| Compound | Method | Remark | Schottky barrier height for electrons [eV] |
|---|---|---|---|
| GdB2 on InAlAs2(001) | ML-r2SCAN with HSE06 band edges | this method failed a lab check; 4f levels left out | 0.3 |